Ba16Zn3Ag4Pt intermetallic (No. 123) by ML-r2SCAN => Debye temperature 118 K
SrCaGe2Ir2 (No. 198) by ML-r2SCAN => Debye temperature 208 K
TiFe2Pt5 intermetallic (No. 139) by ML-r2SCAN => Debye temperature 333 K
Mn2Si9Sb (No. 123) by ML-r2SCAN => Debye temperature 576 K